Formula; Functional; Remark; Energy of formation [eV per atom]
Al₀.₇₄La₀.₂₆ metallic glass; ML-r2SCAN; a learned potential made the glass; -0.23
a-Zr₀.₅₂Ta₀.₄₁Lu₀.₀₇Ox; ML-r²SCAN+rVV10; a learned potential made the glass; -3.40
iron-zirconium-tungsten metallic glass (80 at.% Fe, 10 at.% Zr and 10 at.% W); ML-r2SCAN; a learned potential made the glass; 0.17
amorphous Ta62Hf24Si10Lu4 oxide; ML-r²SCAN+rVV10; a learned potential made the glass; -3.19
a-C₀.₉₃Co₀.₀₇ (3.440 g/cc); ML-r²SCAN+rVV10; a learned potential made the glass; 0.57
non-crystalline Si20C64H16 (ρ = 2.117 g/cm³); ML-r²SCAN+rVV10; a learned potential made the glass; 0.38
a-La₀.₆₁Te₀.₃₄Si₀.₀₅Ox; ML-r²SCAN+rVV10; a learned potential made the glass; -2.79
amorphous Mo58Si32Al10 oxide; ML-r²SCAN+rVV10; a learned potential made the glass; -2.53
a-Si₀.₆₉Lu₀.₃₁Ox; ML-r²SCAN+rVV10; a learned potential made the glass; -3.19
amorphous Ga37Ge15Se48; ML-r²SCAN+rVV10; a learned potential made the glass; -0.42
a-Se₀.₉₃As₀.₀₇; ML-r²SCAN+rVV10; a learned potential made the glass; 0.07
a-B₀.₇₃Ni₀.₁₅Hf₀.₁₂; ML-r2SCAN; a learned potential made the glass; -0.22
amorphous Si81C19 at 2.203 g/cm³; ML-r²SCAN+rVV10; a learned potential made the glass; 0.33
Fe₀.₈₇B₀.₁₁Si₀.₀₂ metallic glass; ML-r2SCAN; a learned potential made the glass; 0.07
a-La₀.₄₃Ga₀.₃₃Zr₀.₂₄Ox; ML-r²SCAN+rVV10; a learned potential made the glass; -3.21
Cu₀.₇Si₀.₁₇B₀.₁₃ metallic glass; ML-r2SCAN; a learned potential made the glass; 0.05
Zr₀.₅₃Si₀.₂₇Hf₀.₂ metallic glass; ML-r2SCAN; a learned potential made the glass; -0.42
amorphous silicon-boron-carbon-nitrogen (54 at.% Si, 22 at.% B, 19 at.% C and 5 at.% N, 1.650 g/cc); ML-r²SCAN+rVV10; a learned potential made the glass; 0.35
a-Ta₀.₈₃Hf₀.₁₂Zr₀.₀₅Ox; ML-r²SCAN+rVV10; a learned potential made the glass; -3.13
Fe₀.₆₆Si₀.₁₈Hf₀.₁₆ metallic glass; ML-r2SCAN; a learned potential made the glass; -0.13
a-Se₀.₅₉As₀.₁₉Te₀.₁₉S₀.₀₃; ML-r²SCAN+rVV10; a learned potential made the glass; 0.04
a-Zr₀.₅₁Y₀.₄₉Ox; ML-r²SCAN+rVV10; a learned potential made the glass; -3.77
a-Hf₀.₆₇H₀.₃₃ (1.469 g/cc); ML-r²SCAN+rVV10; a learned potential made the glass; -0.30
amorphous Si41H34N25 at 2.139 g/cm³; ML-r²SCAN+rVV10; a learned potential made the glass; -0.41